monolayer PdS2 on graphite; ML-r²SCAN+rVV10 with HSE06 band edges (remark: this method failed a lab check); n-type barrier height: 0.65 eV
1L-α-In2Se3 (octahedral In down) supported on Cu(111); ML-r²SCAN+rVV10 with HSE06 band edges (remark: this method failed a lab check); n-type barrier height: -0.49 eV
1L-GaS supported on IrTe2; ML-r²SCAN+rVV10 with HSE06 band edges (remark: this method failed a lab check); n-type barrier height: 1.30 eV
1L-GaSe supported on TaC(100); ML-r²SCAN+rVV10 with HSE06 band edges (remark: this method failed a lab check); n-type barrier height: 0.38 eV
1L-Bi2Se3 supported on Nb(110); ML-r²SCAN+rVV10 with HSE06 band edges (remark: this method failed a lab check); n-type barrier height: -0.42 eV
monolayer SnS2 on Ag(111); ML-r²SCAN+rVV10 with HSE06 band edges (remark: this method failed a lab check); n-type barrier height: 0.13 eV
1L-SnSe2 supported on Ru(10-11); ML-r²SCAN+rVV10 with HSE06 band edges (remark: this method failed a lab check); n-type barrier height: 0.37 eV
1L-PtSe2 supported on Ag(100); ML-r²SCAN+rVV10 with HSE06 band edges (remark: this method failed a lab check); n-type barrier height: 0.75 eV
1L-PtS2 supported on Ir(111); ML-r²SCAN+rVV10 with HSE06 band edges (remark: this method failed a lab check); n-type barrier height: 1.27 eV
monolayer ZrSe2 on Td-MoTe2; ML-r²SCAN+rVV10 with HSE06 band edges (remark: this method failed a lab check); n-type barrier height: 0.24 eV
1L-TiS3 supported on Al(110); ML-r²SCAN+rVV10 with HSE06 band edges (remark: this method failed a lab check); n-type barrier height: 0.12 eV
1L-WSi2N4 supported on PdTe2; ML-r²SCAN+rVV10 with HSE06 band edges (remark: this method failed a lab check); n-type barrier height: 1.73 eV
monolayer α-In2Se3 (octahedral In down) on Mo(110); ML-r²SCAN+rVV10 with HSE06 band edges (remark: this method failed a lab check); n-type barrier height: 0.19 eV
1L-SnSe2 supported on Pb(111); ML-r²SCAN+rVV10 with HSE06 band edges (remark: this method failed a lab check); n-type barrier height: 0.05 eV
1L-InSe supported on Ni(100); ML-r²SCAN+rVV10 with HSE06 band edges (remark: this method failed a lab check); n-type barrier height: 0.58 eV
1L-GeS supported on Re(0001); ML-r²SCAN+rVV10 with HSE06 band edges (remark: this method failed a lab check); n-type barrier height: 0.96 eV